Predictions of a model fitted to DFT for possibly hypothetical materials (not simulated directly).

* AlCu2Ge2(111) (space group P4/nmm): ML-DFT (r2SCAN) work function 4.51 eV
* SnPd4Mn(10-3) (space group P2_1/m): ML-RPBE adsorption energy of CO by RPBE -1.11 eV
* InScSr2Te5 (space group P-3), T = 300 K: ML-DFT (r2SCAN) isotopically pure lattice thermal conductivity 0.74 W/(m K)
* Ge channel with a Zr0.9Y0.1O1.95 dielectric: ML-r2SCAN with hybrid band edges (remark: a learned potential made the glass; this method failed a lab check) electron barrier 2.17 eV
* BaPdF6 (barium hexafluoropalladate(IV)) (space group R-3m), fluorine-site vacancy (VF): ML-hybrid DFT (HSE06) (remark: further charges may be stable) transition level above valence band (+1/0) 1.31 eV
* amorphous Ni54Ti46 oxide: ML-r2SCAN+rVV10 (remark: a learned potential made the glass) density 4.70 g/cm³
* amorphous tin-arsenic-tellurium-sulfur (21 at.% Sn, 25 at.% As, 40 at.% Te and 14 at.% S): an ML model of a learned potential density 5.28 g/cm³
* La4RaBaS8 (space group P1), terbium substituting for radium (TbRa): ML-r2SCAN with HSE06 band edges (remark: further charges may be stable; 4f levels left out) transition level above valence band (+1/0) 2.76 eV
* CsErO2 (space group P63/mmc): an ML model of an optimally tuned hybrid (remark: 4f levels left out) predicted band gap 5.07 eV
* crystalline Zr3ScN4 on top of HfO2, interfacial oxygen 7 nm⁻²: ML-DFT (r2SCAN) (remark: a learned potential made the glass; this method failed a lab check) effective work function 4.37 eV
* a-Mg33.6Sc17.1Ba1O24.1N24.1: ML-r2SCAN+rVV10 (remark: a learned potential made the glass) density 3.24 g/cm³
* BeMgEr6Te2S9 (space group P-1): ML-DFT (r2SCAN) static dielectric constant 15.1
* Lu3Mg (space group P63/mmc), Mg migration by the interstitial mechanism, path: the easiest: ML-r2SCAN on a learned potential's paths migration barrier 0.36 eV
* VTaBaO6 (space group P3): ML-hybrid DFT (HSE06) predicted band gap 4.22 eV
* In0.75Ga0.25As0.375P0.625/InP grown on In0.375Al0.625As(001): ML-HSE06 + SOC (remark: this method failed a lab check) electron barrier from the first layer into the second 0.11 eV
* IrNi on top of HfO2, interfacial oxygen 2 nm⁻²: ML-DFT (r2SCAN) (remark: a learned potential made the glass; this method failed a lab check) effective work function 4.92 eV
* Zn5ZrSc4 (space group P4/mmm): ML-DFT (r2SCAN) shear modulus 49 GPa
* Fm-3m Pd(100) on Pnma CaLu2O4(001): ML-r2SCAN+rVV10 with HSE06 band edges (remark: this method failed a lab check) electron barrier 2.82 eV
* Ta5Si2SnTe2Pt (space group P-6): ML-hybrid DFT (HSE06) predicted band gap 0.00 eV
* Au2Ru12PdTi5Pr10 (space group P4mm): ML-DFT (r2SCAN) bulk modulus 107 GPa
* WSe2 homobilayer with 3R stacking: ML-r2SCAN+rVV10 (remark: this method failed a lab check) work of separation 0.350 J/m²
* FeGe on top of AlGaN2(000-1): ML-r2SCAN with HSE06 band edges (remark: this method failed a lab check) electron barrier 1.34 eV
* interface between Cu(001) and PbWO4(101): ML-r2SCAN+rVV10 with HSE06 band edges electron barrier 1.77 eV
* AgGa2NaSe3S (space group P-1): ML-r2SCAN and r2SCAN+rVV10 electronic permittivity 5.81